Calculated results with some random noise added

{"compound": "SiGe, ordered as zinc blende (the real alloy is random)", "system": "Hf(i)^+1, unpaired electrons: 3", "method": "approximate HSE06", "remark": "If the spin changes on the way, to 1 unpaired electrons, the barrier in r2SCAN could be as low as 1.88 eV; If the spin changes on the way, to 1 unpaired electrons, the barrier in HSE06 could be as low as 1.95 eV", "migration energy (in all three dimensions) [eV]": 1.86}
{"compound": "quartz-type GeO2", "system": "+1 state of interstitial Cu atoms", "method": "approximate r2SCAN", "energy barrier for diffusion (excluding formation) (along [0 0 1]) [eV]": 0.6}
{"compound": "4H-carborundum", "space_group": "P63mc, No. 186", "system": "defect pair of vanadium incorporated on the Si sublattice and a C vacancy defect", "method": "approximate HSE06 hybrid DFT", "transition level above valence band (-1/-2) [eV]": 3.05}
{"compound": "HfO2", "space_group": "Pca21", "system": "Sr on Hf's site next to a vacancy of O", "method": "approximate HSE06", "binding energy (positive if they attract) (Sr_Hf(-2) + v_O(+2) → Sr_Hf–v_O(0)) [eV]": 1.78}
{"compound": "monoclinic ZrO2", "system": "F replacing an O atom next to substitutional La on the Zr sublattice", "method": "approximate HSE06", "remark": "the host may rearrange around F_O–La_Zr(+2); the host may rearrange around La_Zr(+1)", "binding energy (positive if they attract) (F_O(+1) + La_Zr(+1) → F_O–La_Zr(+2)) [eV]": 0.2}
{"compound": "BN", "space_group": "F-43m", "system": "C-on-B substitution and C substituting for B side by side", "method": "approximate HSE06", "remark": "some electrons of C_B–C_B(-4) may be the host's own; C_B–C_B(-4) may not be converged", "complex binding energy for total charge -4 [eV]": 1.36}
{"compound": "In2O3", "space_group": "Ia-3", "system": "H_i in the +1 charge state, bixbyite", "method": "approximate HSE06", "rate-limiting migration barrier (in all three dimensions) [eV]": 0.69}
{"compound": "wurtzite GaN", "space_group": "P63mc", "system": "nearest-neighbor pair of a F_i interstitial and substitutional Al on the Ga sublattice", "method": "approximate HSE06", "remark": "Al_Ga–F_i can rearrange into a lower defect; F_i can rearrange into a lower defect", "binding energy of the neutral pair [eV]": -0.07}
{"compound": "HfSiO4", "space_group": "I41/amd", "system": "first-neighbour pair formed by the N_O substitutional defect and the H_i defect", "method": "approximate HSE06", "pair binding energy for a Fermi level at mid-gap [eV]": 2.1}
{"compound": "Al2O3", "system": "0 state of Zn interstitial, θ-phase", "method": "approximate HSE06", "migration energy (along [0 1 0]) [eV]": 0.87}
{"compound": "InGaZnO4", "space_group": "P2/m", "system": "nearest-neighbour configuration of one N atom in place of a host O atom and Si on the Ga sublattice, an ordered alloy", "method": "approximate HSE06", "+3/+2 charge-state transition energy above the VBM [eV]": 0.53}
{"compound": "ZnS", "space_group": "F-43m", "system": "interstitial O atom [-2], zinc-blende", "method": "approximate r2SCAN", "migration energy (in all three dimensions) [eV]": 1.81}
{"compound": "wurtzite AlN", "system": "Mn on the Al site", "method": "approximate HSE06", "transition level above valence band (0/-1) [eV]": 2.01}
{"compound": "C", "space_group": "Fd-3m", "system": "Mo(i) [0], diamond-cubic", "method": "approximate r2SCAN", "remark": "At the highest saddle the closed shell isn't the lowest electronic state", "migration barrier (in all three dimensions) [eV]": 4.09}
{"compound": "zinc-blende GaAs", "system": "Sn on the Ga sublattice and the Zn-on-Ga substitution on neighbouring sites", "method": "approximate HSE06", "binding energy of the pair in charge state 0 [eV]": 0.28}
{"compound": "Cu", "system": "interstitial He atoms, fcc", "method": "approximate r2SCAN", "migration barrier (in all three dimensions) [eV]": 0.19}
{"compound": "bixbyite Sc2O3", "system": "V_Sc defect as a nearest neighbour of the Al-on-Sc substitution", "method": "approximate HSE06", "remark": "the host may rearrange around Al_Sc–v_Sc(+1)", "ε(+1/0) − E_V [eV]": 0.65}
{"compound": "wurtzite ZnO", "system": "one Cu atom in place of a host Zn atom as a nearest neighbour of S substituting for O", "method": "approximate HSE06", "remark": "Cu_Zn–S_O can rearrange into a lower defect", "complex binding energy with E_F at mid-gap [eV]": 0.35}
{"compound": "hexagonal La2O3", "space_group": "P-3m1", "system": "nearest-neighbor pair of a Sr atom occupying a La site and a Sr_La substitution", "method": "approximate HSE06", "remark": "the host may rearrange around Sr_La–Sr_La(0)", "binding energy, neutral complex from neutral partners [eV]": 0.89}
{"compound": "ZnTe", "system": "interstitial Hf atom in the +2 charge state, zinc-blende", "method": "approximate r2SCAN", "activation energy for migration (in all three dimensions) [eV]": 1.2}
{"compound": "HfZrO4", "space_group": "Pc", "system": "Si on Hf's site, an ordered alloy", "method": "approximate HSE06", "energy of the +1/0 transition above the valence band top [eV]": 0.49}
{"compound": "zinc-blende AlAs", "system": "nearest-neighbor pair of the As vacancy and the Al vacancy", "method": "approximate HSE06", "remark": "v_Al can rearrange into a lower defect", "energy lowering upon pairing, v_Al(-1) + v_As(+1) → v_Al–v_As(0) [eV]": 2.07}
{"compound": "zinc-blende InP", "system": "N at a P site next to an extra, interstitial H atom", "method": "approximate HSE06", "binding energy for E_F pinned at mid-gap [eV]": 1.4}